antifluorite K2Po, neutral missing polonium atom
functional: ML-r2SCAN+rVV10
total magnetic moment difference (cell with one vacancy minus perfect cell): 0.007 μB

Cd1 Dy1 P1 Se1 in P3m1, no. 156, neutral missing selenium atom
functional: ML-r2SCAN+rVV10
remark: 4f moments left out
total magnetic moment difference (cell with one vacancy minus perfect cell): 0.000 μB

Ba2Sr2TeAs2 in I-42d, neutral Te vacancy
functional: ML-r2SCAN+rVV10
total magnetic moment difference (cell with one vacancy minus perfect cell): 0.004 μB

Ge1 O4 Sc1 in Pbcn, no. 60, neutral missing oxygen atom
functional: ML-r2SCAN
total magnetic moment difference (cell with one vacancy minus perfect cell): -0.129 μB

CuMn5O12 in C2/m, neutral O vacancy
functional: ML-r2SCAN+U
total magnetic moment difference (cell with one vacancy minus perfect cell): 2.088 μB

Li1 S2 Sb1 in R-3m, no. 166, neutral missing sulfur atom
functional: ML-r2SCAN+rVV10
total magnetic moment difference (cell with one vacancy minus perfect cell): -0.001 μB

Cd1 Lu1 O3 in P2_1/c, no. 14, neutral missing oxygen atom
functional: ML-r2SCAN
total magnetic moment difference (cell with one vacancy minus perfect cell): -0.023 μB

InMoN3 in Pna21, neutral N vacancy
functional: ML-r2SCAN
total magnetic moment difference (cell with one vacancy minus perfect cell): 0.535 μB

Cu2 Tb1 Tl1 in Fm-3m, no. 225, neutral missing thallium atom
functional: ML-r2SCAN
remark: 4f moments left out
total magnetic moment difference (cell with one vacancy minus perfect cell): -0.001 μB

CaCo4(AsO4)2(SO4)4 in Fddd, neutral O vacancy
functional: ML-r2SCAN+rVV10
total magnetic moment difference (cell with one vacancy minus perfect cell): -0.001 μB

ordered Al0.5Ga0.5Re in Fm-3m, no. 225, neutral missing rhenium atom
functional: ML-r2SCAN
total magnetic moment difference (cell with one vacancy minus perfect cell): 0.000 μB

Li2 O2 Pb1 in C2/c, no. 15, neutral missing oxygen atom
functional: ML-r2SCAN+U
total magnetic moment difference (cell with one vacancy minus perfect cell): -0.001 μB

RbGaH3 in P21/c, neutral Ga vacancy
functional: ML-r2SCAN
total magnetic moment difference (cell with one vacancy minus perfect cell): 1.035 μB

ordered ZnTe0.8Se0.2 in P3m1, no. 156, neutral missing zinc atom
functional: ML-r2SCAN+rVV10
total magnetic moment difference (cell with one vacancy minus perfect cell): -0.003 μB

O4 Rb1 Re1 in I4_1/a, no. 88, neutral missing oxygen atom
functional: ML-r2SCAN+rVV10
total magnetic moment difference (cell with one vacancy minus perfect cell): -0.002 μB

Ag2 Cd2 Ga2 S3 Se3 in R3, no. 146, neutral missing silver atom
functional: ML-r2SCAN
total magnetic moment difference (cell with one vacancy minus perfect cell): 0.001 μB